Estimates for ideal, clean interfaces

At the ML-predicted r²SCAN+rVV10 level, a LaZn (110)/RbO (011) stack (remark: this method failed a lab check: work of separation) shows a W_sep of 0.6 J/m².
At the ML-predicted r²SCAN+rVV10 level, a tellurium (10-10)/iridium triarsenide (110) stack shows a W_sep of 1.3 J/m².
At the ML-predicted r²SCAN+rVV10 level, a cubic tantalum nitride (100)/nickel fluoride (100) stack (remark: this method failed a lab check: work of separation) shows a W_sep of 1.4 J/m².
According to ML-predicted r²SCAN+rVV10, a dicobalt boride (211)/lithium (100) stack has a W_sep of 2.6 J/m².
At the ML-predicted r²SCAN+rVV10 level, a dinickel boride (211)/Nb21S8 (110) stack shows a W_sep of 4.4 J/m².
According to ML-predicted r²SCAN+rVV10, a platinum manganese (101)/thorium monotelluride (110) stack has a W_sep of 2.5 J/m².
At the ML-predicted r²SCAN+rVV10 level, a CsAgO (110)/Cs2Se3 (010) stack shows a W_sep of 0.3 J/m².
At the ML-predicted r²SCAN+rVV10 level, an aluminum antimonide (110)/calcium fluoride (110) stack shows a W_sep of 0.5 J/m².
At the ML-predicted r²SCAN+rVV10 level, a palladium silicide (10-10)/calcium hydride (100) stack (remark: this method failed a lab check: work of separation) shows a W_sep of 1.9 J/m².
According to ML-predicted r²SCAN+rVV10, TiAl(101) on NbN(001) (rock salt structure) (remark: this method has passed no lab check, and failed one on pairs that react) has a W_sep of 2.4 J/m².
At the ML-predicted r²SCAN+rVV10 level, a tetragonal barium titanate (100)/calcium uranate (01-12) stack shows a W_sep of 1 J/m².
At the ML-predicted r²SCAN+rVV10 level, a VRh3 (100)/V6Si5 (010) stack shows a W_sep of 4.9 J/m².
At the ML-predicted r²SCAN+rVV10 level, a hexagonal niobium nitride (10-10)/calcium zirconate (010) stack (remark: this method failed a lab check: work of separation) shows a W_sep of 1.6 J/m².
According to ML-predicted r²SCAN+rVV10, a Sr3SiO (010)/calcium sulfate (010) stack has a W_sep of 0.9 J/m².
At the ML-predicted r²SCAN+rVV10 level, a Zr2InN (10-10)/V3Sn (100) stack shows a W_sep of 2.4 J/m².
According to ML-predicted r²SCAN+rVV10, a magnesium tungstate (110)/CaMgC2O6 (10-14) stack has a W_sep of 1.2 J/m².